- Zn3Cu2Bi10O20 (P6_3/m), interchange of one Bi atom and one Zn atom, charge: 0: ML-r2SCAN ΔE for site exchange of a nearby atom pair 1.55 eV
- MnRh5Zn4 (P4/mmm), interchange of one Zn atom and one Rh atom, charge: 0: ML-r2SCAN ΔE for site exchange of a nearby atom pair 0.68 eV
- Ag2HfIrO5 (P2_1/c), interchange of one Hf atom and one Ir atom, charge: 0: ML-r2SCAN ΔE for site exchange of a nearby atom pair 0.13 eV
- Tm3FeGe3 (C2/m), Fe and Ge on each other's sites, charge: 0: ML-r2SCAN ΔE for site exchange of a nearby atom pair 1.82 eV
- Zr3TiAl2O11 (P-1), interchange of one Zr atom and one Ti atom, charge: 0: ML-r2SCAN ΔE for site exchange of a nearby atom pair 0.03 eV
- Cd9Si2Sn (Cm), interchange of one Cd atom and one Sn atom, charge: 0: ML-r2SCAN ΔE for site exchange of a nearby atom pair -0.09 eV
- InTa3N6 (P-31m), interchange of one Ta atom and one In atom, charge: 0: ML-r2SCAN ΔE for site exchange of a nearby atom pair 0.53 eV
- BaIn2 (P4/mmm), interchange of one Ba atom and one In atom, charge: 0: ML-r2SCAN ΔE for site exchange of a nearby atom pair 2.01 eV
- Y3Co2Lu3 (Cmcm), interchange of one Co atom and one Lu atom, charge: 0: ML-r2SCAN ΔE for site exchange of a nearby atom pair 2.54 eV
- Mn5Al3Si4C (R3), interchange of one Al atom and one Mn atom, charge: 0: ML-r2SCAN ΔE for site exchange of a nearby atom pair 1.07 eV
- Bi8S9 (R-3m), interchange of one Bi atom and one S atom, charge: 0: ML-r²SCAN+rVV10 ΔE for site exchange of a nearby atom pair 0.07 eV
- LiTaO3 (lithium tantalate) (P-1), interchange of one Li atom and one Ta atom, charge: 0: ML-r2SCAN ΔE for site exchange of a nearby atom pair 2.24 eV